Machine-learning estimates, not calculations

Calculations on a Re(0001)/Co2MnAl(111) junction with ML-predicted r2SCAN+rVV10 yield a work of separation of 4.99 J/m². With ML-predicted r2SCAN+rVV10, we obtain for Imm2 Cu2SnTe3(101) on P63mc ZnS(0001)A [4H polytype] (remark: this method failed a lab check: work of separation) a work of separation of 0.75 J/m². Calculations on Au(001) on a NiSi(111) substrate with ML-predicted r2SCAN+rVV10 (remark: this method has passed no lab check, and failed one on pairs that react) yield a work of separation of 2.55 J/m². Calculations on an In(101)/LaMg(110) junction with ML-predicted r2SCAN+rVV10 yield a work of separation of 1.76 J/m². With ML-predicted r2SCAN+rVV10, we obtain for an Ag(110)/TiO2(110) (P42/mnm) junction (remark: this method failed a lab check: work of separation) a work of separation of 0.81 J/m². With ML-predicted r2SCAN+rVV10, we obtain for a Hf5Ge3(10-10)/SrNb2O6(010) junction (remark: this method failed a lab check: work of separation) a work of separation of 2.34 J/m². With ML-predicted r2SCAN+rVV10, we obtain for Cmcm Pd3Te2(021) on P63/mmc Tl(10-10) a work of separation of 1.42 J/m². Calculations on a Te(10-10)/RbNdO2(0001) junction with ML-predicted r2SCAN+rVV10 yield a work of separation of 0.46 J/m². With ML-predicted r2SCAN+rVV10, we obtain for Pm-3m TiTc(100) on I4/mmm ZrAl3(101) a work of separation of 4.36 J/m². With ML-predicted r2SCAN+rVV10, we obtain for C2/m TaSb2(001) on Pm-3m MgAu(100) a work of separation of 2.24 J/m². Calculations on an Y2Ge2O7(001)/InSb(110) junction with ML-predicted r2SCAN+rVV10 yield a work of separation of 0.77 J/m². With ML-predicted r2SCAN+rVV10, we obtain for a Cu2SnTe3(101)/PdCoO2(01-12) junction a work of separation of 1.04 J/m². Calculations on P4/nmm PaAs2(001) on Cmcm BaPd(010) with ML-predicted r2SCAN+rVV10 yield a work of separation of 0.97 J/m². With ML-predicted r2SCAN+rVV10, we obtain for Pnnm CuSe2(001) on P-3m1 BaMg2As2(0001) (remark: this method failed a lab check: work of separation) a work of separation of 0.9 J/m². With ML-predicted r2SCAN+rVV10, we obtain for a Be(10-11)/ZrPtGe(001) junction a work of separation of 3.32 J/m². With ML-predicted r2SCAN+rVV10, we obtain for CuAu(101) on an α-cristobalite-type SiO2(111) substrate (remark: this method failed a lab check: a work of adhesion's change between two substrates) a work of separation of 0.51 J/m². Calculations on a Ni(100)/ScN(100) junction with ML-predicted r2SCAN+rVV10 (remark: this method failed a lab check: work of separation) yield a work of separation of 1.9 J/m². Calculations on a cubic ZrO2(111)/InN(0001)A junction with ML-predicted r2SCAN+rVV10 yield a work of separation of 1.74 J/m². Calculations on a Nb5Ge3(211)/Tm(10-10) junction with ML-predicted r2SCAN+rVV10 yield a work of separation of 3.16 J/m². With ML-predicted r2SCAN+rVV10, we obtain for I4/m Nb5Te4(110) on Pnma LaAsTe(001) (remark: this method failed a lab check: work of separation) a work of separation of 0.63 J/m². With ML-predicted r2SCAN+rVV10, we obtain for a NbAu2(11-20)/In(001) junction a work of separation of 2.36 J/m². Calculations on Al(111) on a TiSi-terminated Ti5Si3(10−11) substrate with ML-predicted r2SCAN+rVV10 (remark: this method has passed no lab check, and failed one on pairs that react) yield a work of separation of 2.5 J/m². Calculations on Sr(001) on TiSi(001) (FeB structure) with ML-predicted r2SCAN+rVV10 (remark: this method has passed no lab check, and failed one on pairs that react) yield a work of separation of 1.38 J/m². With ML-predicted r2SCAN+rVV10, we obtain for a Ho(0001)/MnAs(10-10) junction a work of separation of 2.88 J/m². With ML-predicted r2SCAN+rVV10, we obtain for CoAl(110) on a ScB2(10−11) substrate (remark: this method has passed no lab check, and failed one on pairs that react) a work of separation of 3.37 J/m². Calculations on an ErAs(100)/VB2(10-11) junction with ML-predicted r2SCAN+rVV10 yield a work of separation of 1.84 J/m². Calculations on a ZnO(11-20)/CaHBr(001) junction with ML-predicted r2SCAN+rVV10 yield a work of separation of 0.62 J/m². With ML-predicted r2SCAN+rVV10, we obtain for Cmcm VB(111) on Pm-3m ScAl3(110) a work of separation of 3.07 J/m². With ML-predicted r2SCAN+rVV10, we obtain for an YB6(110)/Ca2SiO4(100) junction (remark: this method failed a lab check: work of separation) a work of separation of 1.68 J/m². With ML-predicted r2SCAN+rVV10, we obtain for a Ni(110)/YGe3(001) junction a work of separation of 3.45 J/m². With ML-predicted r2SCAN+rVV10, we obtain for a Sr2ZnN2(001)/Rb2S(111) junction a work of separation of 0.33 J/m². Calculations on a PdSb2(110)/TaRu(101) junction with ML-predicted r2SCAN+rVV10 yield a work of separation of 2.86 J/m².